Learned estimates of DFT results (not simulated directly).

We ran ML-DFT-r2SCAN on AuLaOSe (P4/nmm) and found that its in-plane (ab) electron effective mass is 0.21 m_e.
When PtCs$_{2}$Br$_{2}$Cl$_{4}$ (I4/mmm) is calculated with ML-r²SCAN+rVV10, the in-plane (ab) electron effective mass is 0.8 m_e.
When SnNa$_{4}$Se$_{3}$ (R$\bar{3}$m) is calculated with ML-r²SCAN+rVV10, the in-plane (ab) electron effective mass is 0.3 m_e.
We ran ML-DFT-r2SCAN on AlTlK$_{2}$O$_{4}$ (I$\bar{4}$2m) and found that its in-plane (ab) electron effective mass is 0.5 m_e.
When OsTl$_{2}$O$_{2}$F$_{4}$ (I4/mmm) is calculated with ML-DFT-r2SCAN, the in-plane (ab) electron effective mass is 3 m_e.
When RbAsCl$_{6}$ (R$\bar{3}$m) is calculated with ML-r²SCAN+rVV10, the in-plane (ab) electron effective mass is 0.7 m_e.
When CrIn$_{3}$Zn$_{2}$O$_{8}$ (R$\bar{3}$m) is calculated with ML-r²SCAN+U, the in-plane (ab) electron effective mass is 0.28 m_e.
When GaRaAsO (P6$_{3}$mc) is calculated with ML-DFT-r2SCAN, the in-plane (ab) electron effective mass is 0.07 m_e.
We ran ML-DFT-r2SCAN on Mg2AlCr3Te8 (R-3m) and found that its in-plane (ab) electron effective mass is 0.6 m_e.
When Be3Tl2Cd4GeS10 (I-42m) is calculated with ML-r²SCAN+rVV10, the in-plane (ab) electron effective mass is 0.7 m_e.
We ran ML-DFT-r2SCAN on BiYH$_{2}$S$_{2}$ (P$\bar{6}$m2) and found that its in-plane (ab) electron effective mass is 0.5 m_e.
We ran ML-DFT-r2SCAN on CdCa$_{4}$Si$_{2}$P$_{2}$N$_{4}$ (P4$_{2}$/nnm) and found that its in-plane (ab) electron effective mass is 0.7 m_e.
We ran ML-r²SCAN+rVV10 on NaCd2AlSe4 (I-42m) and found that its in-plane (ab) electron effective mass is 0.17 m_e.
We ran ML-r²SCAN+U+rVV10 on Mg2MnBr6 (P-31m) and found that its in-plane (ab) electron effective mass is 3 m_e.
When UGa$_{3}$Rb$_{3}$Se$_{8}$ (R$\bar{3}$m) is calculated with ML-r²SCAN+rVV10, the in-plane (ab) electron effective mass is 1.5 m_e.
When SrCaZn6O8 (I-4c2) is calculated with ML-DFT-r2SCAN, the in-plane (ab) electron effective mass is 0.27 m_e.
When TlCr(PO4)2 (P-3m1) is calculated with ML-r²SCAN+U, the in-plane (ab) electron effective mass is 2.1 m_e.
When RaAg2SnS4 (I-42m) is calculated with ML-DFT-r2SCAN, the in-plane (ab) electron effective mass is 0.25 m_e.
When Tl3AuI (P63/mmc) is calculated with ML-r²SCAN+rVV10, the in-plane (ab) electron effective mass is 0.3 m_e.
We ran ML-DFT-r2SCAN on Cs$_{3}$BiAs$_{2}$O$_{8}$ (P$\bar{3}$m1) and found that its in-plane (ab) electron effective mass is 0.4 m_e.
We ran ML-r²SCAN+rVV10 on NbCs$_{2}$SBr$_{5}$ (I4mm) and found that its in-plane (ab) electron effective mass is 1.3 m_e.
We ran ML-r²SCAN+U on MnSiF$_{6}$ (R$\bar{3}$) and found that its in-plane (ab) electron effective mass is 0.6 m_e.
When Ag$_{4}$In$_{4}$Te$_{7}$S (R3) is calculated with ML-r²SCAN+rVV10, the in-plane (ab) electron effective mass is 0.10 m_e.